Estimated by a model fitted to DFT

* ZrB12 (100) on an YZn (110) substrate: ML-r2SCAN+rVV10 work of separation 3.6 J m-2
* CoSn (20-21) on a Ti2GaC (0001) substrate: ML-r2SCAN+rVV10 work of separation 4 J m-2
* Pnma HfSi(110) on P6/mmm YCu5(10-10): ML-r2SCAN+rVV10 work of separation 2.9 J m-2
* Cu (100) on a Li2CeP2 (0001) substrate: ML-r2SCAN+rVV10 (remark: this method failed a lab check: work of separation) work of separation 1.4 J m-2
* P63/mmc Sm(0001) on I-42d ZnSiAs2(101): ML-r2SCAN+rVV10 (remark: this method failed a lab check: work of separation) work of separation 1.9 J m-2
* As2Te3 (100) on a RbHoS2 (10-11) substrate: ML-r2SCAN+rVV10 work of separation 0.3 J m-2
* OsAl2 (001) on an OsSb2 (101) substrate: ML-r2SCAN+rVV10 work of separation 2.7 J m-2
* LaPt2 (111) on a SiC2N4 (111) substrate: ML-r2SCAN+rVV10 (remark: this method failed a lab check: work of separation) work of separation 1.8 J m-2
* ZrTe2 (0001) on a Ni3S2 (10-11) substrate: ML-r2SCAN+rVV10 work of separation 0.5 J m-2
* PtIn2 (110) on a KCl (100) substrate: ML-r2SCAN+rVV10 (remark: this method failed a lab check: work of separation) work of separation 0.3 J m-2
* Ta (110) on a Hf2Ge (211) substrate: ML-r2SCAN+rVV10 work of separation 4.4 J m-2
* Mg (0001) on an YSi (010) substrate: ML-r2SCAN+rVV10 work of separation 1.3 J m-2
* Pb (001) on a ZnF2 (110) substrate: ML-r2SCAN+rVV10 (remark: this method failed a lab check: a work of adhesion's change between two substrates) work of separation 0.4 J m-2
* NiSi2 (110) on a MgTiO3 (01-12) substrate: ML-r2SCAN+rVV10 (remark: this method failed a lab check: work of separation) work of separation 1 J m-2
* TaGe2 (10-10) on a Cu (100) substrate: ML-r2SCAN+rVV10 work of separation 2.7 J m-2
* ThRh3 (100) on a rhombohedral CuAlO2 (01-12) substrate: ML-r2SCAN+rVV10 (remark: this method failed a lab check: work of separation) work of separation 1.6 J m-2
* WN (0001) on a ThOSe (001) substrate: ML-r2SCAN+rVV10 (remark: this method failed a lab check: work of separation) work of separation 1.6 J m-2
* SrSnO3 (001) on a Na2S (110) substrate: ML-r2SCAN+rVV10 work of separation 0.9 J m-2
* TiRu (110) on a V (110) substrate: ML-r2SCAN+rVV10 work of separation 6 J m-2
* HfC (100) on a Ra (110) substrate: ML-r2SCAN+rVV10 work of separation 1.1 J m-2
* YbSi2 (11-20) on a GaAs (111)A substrate: ML-r2SCAN+rVV10 (remark: this method failed a lab check: work of separation) work of separation 1.5 J m-2
* tetragonal HfO2 (100) on a ZnGeN2 (010) substrate: ML-r2SCAN+rVV10 work of separation 1.6 J m-2
* HoS (100) on a V6Si5 (010) substrate: ML-r2SCAN+rVV10 work of separation 2.1 J m-2
* Cu (110) on an YIr2 (110) substrate: ML-r2SCAN+rVV10 work of separation 3.6 J m-2